Machine-learning estimates, not calculations

According to ML-estimated HSE06, Cd on Ti's site next to a vacancy of Sr in tetragonal SrTiO3 (I4/mcm) has a pairing energy for E$_{F}$ = E$_{v}$ + E$_{g}$/2 (> 0 is attractive) of -0.27 eV.
According to ML-estimated HSE06, a pair made of Y incorporated on the Ga sublattice and Cl incorporated on the N sublattice (YGa–ClN) in wurtzite GaN has a pairing energy for n-type limit, E$_{F}$ = E$_{c}$ (> 0 is attractive) of 0.14 eV.
According to surrogate HSE06, a pair made of an interstitial Cu atom and F incorporated on the O sublattice (Cu$_{i}$–F$_{O}$) in monoclinic HfO$_{2}$ (P2$_{1}$/c) has a pairing energy for (F$_{O}$–Cu$_{i}$)[0] formed from F$_{O}$[+1] + Cu$_{i}$[−1] (> 0 is attractive) of 0.63 eV.
At the ML-HSE06 level, a pair made of an interstitial vanadium atom and a substitutional Te impurity in c-Si shows a pairing energy for neutral defects (> 0 is attractive) of 0.98 eV.